According to ML-r2SCAN, the (3 1 1) surface plane of GaRh2C4 [Fd-3m] has a surface formation energy of 0.99 J/m^2.

At the ML-r²SCAN+rVV10 level, the (100) surface of Cs2BaS2 [Aem2] shows an ionisation energy of 2.94 eV.

At the ML-RPBE level, the (1 2 0) surface plane of YTaPt2Sn2 [Pmn2_1] shows an adsorption energy of CH3 calculated with the RPBE functional of 0.23 eV.

According to ML-HSE06, Cs2PbGe [Ibca] has a heat of formation of -0.22 eV/atom.

At the ML-r2SCAN level, Sr2Ni6B [Fm-3m] shows an estimated bandgap of 0.00 eV.

At the ML-r²SCAN+rVV10 with HSE06 band edges level, monolayer MoSi2N4 on Ni(100) (remark: this method failed a lab check) shows a barrier height Φ_Bn of 0.01 eV.

According to ML-HSE06, Ba10Mg3Bi5As5Pb2 [P-3m1] has an estimated bandgap of 0.56 eV.

At the ML-r²SCAN+rVV10 level, SiGe3Te4PtPb9 [P-3m1] shows an estimated bandgap of 0.00 eV.

At the ML model of the study of a defect (r²SCAN, against HSE06's band edges) level, a Sb-on-Zr substitution in orthorhombic zirconium(IV) nitride (remark: further charges may be stable) shows a ΔH_f of the defect at E_F = E_VBM + E_g/2 in its most favorable growth limit of 2.45 eV.

At the ML-r²SCAN+rVV10 level, the (0 0 1) surface plane of Sr3SnO5 [I4/mcm] shows a surface formation energy of 1.21 J/m^2.

According to ML-r²SCAN+rVV10, C6H6CeNO8S [P-1] has an average electron effective mass of 11.7 m₀.

According to ML-r2SCAN, TmYO2(O2) [Cm] has a high-frequency relative permittivity of 3.89.